{"formula": "orthorhombic W2C (101)/orthorhombic CaBr2 (010) contact", "xc": "ML-r²SCAN+rVV10 with HSE06 band edges", "remark": "this method failed a lab check", "electron barrier [eV]": 2.4}
{"formula": "hexagonal AlB2 (10-11)/monoclinic B4C (010) contact, coincidence cell 2", "xc": "ML-r²SCAN+rVV10 with HSE06 band edges", "remark": "this method failed a lab check", "electron barrier [eV]": 2.3}
{"formula": "I4/mcm CuAl2(101) on P21/m ZrSe3(001)", "xc": "ML-r²SCAN+rVV10 with HSE06 band edges", "remark": "this method failed a lab check", "electron barrier [eV]": 0.2}
{"formula": "tetragonal Ta2Se (001)/cubic Gd2Ti2O7 (110) contact", "xc": "ML-r²SCAN+rVV10 with HSE06 band edges", "remark": "this method failed a lab check; 4f levels left out", "electron barrier [eV]": 1.2}
{"formula": "cubic Ta3Al2C (100)/cubic Dy2O3 (110) contact", "xc": "ML-r²SCAN+rVV10 with HSE06 band edges", "remark": "this method failed a lab check; 4f levels left out", "electron barrier [eV]": 1.3}
{"formula": "Fm-3m Al(111) on Fm-3m CaS(100)", "xc": "ML-r²SCAN+rVV10 with HSE06 band edges", "remark": "this method failed a lab check", "electron barrier [eV]": 0.9}
{"formula": "cubic VRh3 (100)/trigonal BaMg2Bi2 (0001) contact", "xc": "ML-r²SCAN+rVV10 with HSE06 band edges", "remark": "this method failed a lab check", "electron barrier [eV]": 0.2}
{"formula": "cubic Nb3Ge (110)/tetragonal Ag2ZnSnS4 (001) contact", "xc": "ML-r²SCAN+rVV10 with HSE06 band edges", "remark": "this method failed a lab check", "electron barrier [eV]": 0.5}